According to ML-HSE06 hybrid DFT, Ag on Si's site in Ag2HgSiSe4 in Pmn21 (remark: further charges may be stable) has a transition level above valence band (0/-1) of 0.45 eV.
At the ML-DD-RSH-CAM level, a S vacancy defect (Vac_S) in AgAl3As2S2 in P-4m2, #115 (remark: further charges may be stable) shows a transition level above valence band (0/-1) of 1.69 eV.
According to ML-r²SCAN with HSE06 band edges, a Cu vacancy defect (Vac_Cu) in Cu2MgSiSe2S2 in Fmm2, #42 (remark: further charges may be stable) has a transition level above valence band (0/-1) of 0.13 eV.
According to ML-DD-RSH-CAM, an Au vacancy defect (Vac_Au) in SrAu2SnSe4 in I222, #23 (remark: further charges may be stable) has a transition level above valence band (0/-1) of 0.04 eV.
At the ML-r²SCAN with HSE06 band edges level, an O vacancy defect (Vac_O) in niobium pentoxide in C2/c, #15 (remark: further charges may be stable) shows a transition level above valence band (0/-1) of 3.63 eV.
At the ML-HSE06 hybrid DFT level, a Cu vacancy defect (Vac_Cu) in CuZn2AlS4 in I-42m, #121 (remark: further charges may be stable) shows a transition level above valence band (0/-1) of 0.20 eV.
At the ML-HSE06 hybrid DFT level, a Sb vacancy defect (Vac_Sb) in LaSb3O9 in Pnma, #62 (remark: further charges may be stable) shows a transition level above valence band (0/-1) of 1.91 eV.
At the ML-DD-RSH-CAM level, a N vacancy defect (Vac_N) in Mg2Ge5S4N10 in P6_3, #173 (remark: further charges may be stable) shows a transition level above valence band (0/-1) of 2.76 eV.